Estimated by a model fitted to DFT

Q: What does ML-predicted r2SCAN+rVV10 give for a film of TiSi(110) (Pnma) on MoSi2(101) (I4/mmm)?
A: The separation work is 3 J/m².

Task: estimate the ML-predicted r2SCAN+rVV10 result for Pnma SrNbO3(100) on P2/c GdTaO4(001) (remark: this method failed a lab check: work of separation).
Answer: separation work 2.1 J/m²

Q: What does ML-predicted r2SCAN+rVV10 give for a film of YbPd(111) (Pm-3m) on CuGaS2(101) (I-42d) (remark: this method failed a lab check: work of separation)?
A: The separation work is 2 J/m².

Q: What does ML-predicted r2SCAN+rVV10 give for Pm-3m PdCu3(100) on Cmcm YSi(111)?
A: The separation work is 2.9 J/m².

Task: estimate the ML-predicted r2SCAN+rVV10 result for a film of RbTbS2(0001) (R-3m) on CrI3(0001) (R-3).
Answer: separation work 0.3 J/m²

Q: What does ML-predicted r2SCAN+rVV10 give for a film of ZrB2(10-11) (P6/mmm) on Ta2C(0001) (P-3m1)?
A: The separation work is 4.7 J/m².

Task: estimate the ML-predicted r2SCAN+rVV10 result for a film of Na3OCl(110) (Pm-3m) on KI(110) (Fm-3m).
Answer: separation work 0.4 J/m²

Task: estimate the ML-predicted r2SCAN+rVV10 result for a Pb(001) coating on NbC(001) (remark: this method has passed no lab check, and failed one on pairs that react).
Answer: ideal work of separation (W_sep) 0.9 J/m²

Task: estimate the ML-predicted r2SCAN+rVV10 result for a film of TaN(100) (Fm-3m) on WB2(0001) (P6_3/mmc).
Answer: separation work 4.1 J/m²

Task: estimate the ML-predicted r2SCAN+rVV10 result for a film of VB2(10-11) (P6/mmm) on BiTi8O7(010) (Cmmm).
Answer: separation work 2.5 J/m²

Task: estimate the ML-predicted r2SCAN+rVV10 result for a film of SrZrO3(001) (Pnma) on BiScO3(010) (Cc).
Answer: separation work 2.4 J/m²

Q: What does ML-predicted r2SCAN+rVV10 give for a film of NiSi(011) (Pnma) on TmAu(110) (Pm-3m)?
A: The separation work is 2.9 J/m².

Task: estimate the ML-predicted r2SCAN+rVV10 result for a film of K2SO4(001) (Pnma) on MgF2(100) (P4_2/mnm).
Answer: separation work 0.4 J/m²

Task: estimate the ML-predicted r2SCAN+rVV10 result for Fddd TiGe2(001) on P63/mmc Ti2GaC(0001).
Answer: separation work 4.1 J/m²

Task: estimate the ML-predicted r2SCAN+rVV10 result for a film of NaYS2(10-14) (R-3m) on LaGaO3(100) (Pnma).
Answer: separation work 1.1 J/m²

Task: estimate the ML-predicted r2SCAN+rVV10 result for a film of Ni(110) (Fm-3m) on PtSb(10-11) (P6_3/mmc).
Answer: separation work 3.1 J/m²

Q: What does ML-predicted r2SCAN+rVV10 give for Cmcm CaTi2O4(001) on P4/mmm Sr2Nb5O9(001)?
A: The separation work is 1.6 J/m².

Q: What does ML-predicted r2SCAN+rVV10 give for a Rh(001) coating on YAlO3(010) (remark: this method failed a lab check: a work of adhesion's change between two substrates)?
A: The ideal work of separation (W_sep) is 2.4 J/m².

Q: What does ML-predicted r2SCAN+rVV10 give for Co(0001) on RuB2(210) (ruthenium diboride structure) (remark: this method has passed no lab check, and failed one on pairs that react)?
A: The ideal work of separation (W_sep) is 3.9 J/m².

Task: estimate the ML-predicted r2SCAN+rVV10 result for a Sc(0001) coating on MgO(001) (remark: this method failed a lab check: a work of adhesion's change between two substrates).
Answer: ideal work of separation (W_sep) 1.1 J/m²

Task: estimate the ML-predicted r2SCAN+rVV10 result for a film of TiSi2(021) (Cmcm) on NaYS2(0001) (R-3m) (remark: this method failed a lab check: work of separation).
Answer: separation work 0.4 J/m²

Task: estimate the ML-predicted r2SCAN+rVV10 result for a film of YbSi2(10-11) (P6/mmm) on NiB(111) (Cmcm).
Answer: separation work 2.4 J/m²

Q: What does ML-predicted r2SCAN+rVV10 give for a film of PdGa(110) (P2_13) on C(110) (Fd-3m) (remark: this method failed a lab check: work of separation)?
A: The separation work is 3 J/m².

Q: What does ML-predicted r2SCAN+rVV10 give for a film of BaSiO3(001) (P2_12_12_1) on Cu2CdGeTe4(110) (I-42m)?
A: The separation work is 0.4 J/m².

Q: What does ML-predicted r2SCAN+rVV10 give for a film of CuAlTe2(110) (I-42d) on Sb2TeSe2(0001) (R3m)?
A: The separation work is 0.2 J/m².

Task: estimate the ML-predicted r2SCAN+rVV10 result for a film of Hf(10-11) (P6_3/mmc) on RbErO2(10-14) (R-3m) (remark: this method failed a lab check: work of separation).
Answer: separation work 1.5 J/m²

Task: estimate the ML-predicted r2SCAN+rVV10 result for a film of Au(100) (Fm-3m) on TbAs(100) (Fm-3m).
Answer: separation work 1.7 J/m²

Q: What does ML-predicted r2SCAN+rVV10 give for Pm-3m RuAl(100) on Pbam Ti9Se2(010)?
A: The separation work is 4.8 J/m².

Task: estimate the ML-predicted r2SCAN+rVV10 result for a film of CoGe2(110) (Cmce) on Ar(111) (Fm-3m) (remark: this method failed a lab check: work of separation).
Answer: separation work 0.2 J/m²

Task: estimate the ML-predicted r2SCAN+rVV10 result for a film of NbGe2(10-10) (P6_222) on RbLuSe2(10-11) (R-3m) (remark: this method failed a lab check: work of separation).
Answer: separation work 0.9 J/m²

Q: What does ML-predicted r2SCAN+rVV10 give for a film of ScPd3(110) (Pm-3m) on Pd4S(001) (P-42_1c)?
A: The separation work is 3.7 J/m².

Task: estimate the ML-predicted r2SCAN+rVV10 result for a film of PtTe(0001) (R-3m) on CsICl2(12-32) (R-3m) (remark: this method failed a lab check: work of separation).
Answer: separation work 0.2 J/m²